Estimated by a model fitted to DFT

tetragonal VNi₃(001)/trigonal AgScSe₂(10-12)
functional: surrogate r2SCAN+rVV10
remark: this method failed a lab check: work of separation
work of separation (WoS): 2.16 J m⁻²